Neural-network predictions for materials that may not exist:

(01-18)-oriented K2 S3 Y2 surface in R-3m, No. 166; ML-RPBE; adsorption energy of S by RPBE: -2.02 eV
Ti5Ag11 in P4mm; ML-r²SCAN; bulk modulus: 117 GPa
C2 Sn2 Ti3 in P-3m1, No. 164; ML-r²SCAN; shear modulus: 83 GPa
(210)-oriented ordered Ge0.2Si0.8C surface in I-4, No. 82; ML-r²SCAN; surface energy: 3.24 J/m²